# Approximate values from a learned model for real and hypothetical materials (not calculations)

ML-r²SCAN+rVV10 with HSE06 band edges gives rhombohedral MnTiO₃(101̄4) on cuprite Cu₂O(110), fit 2 a valence offset (film less substrate) of -1.34 eV.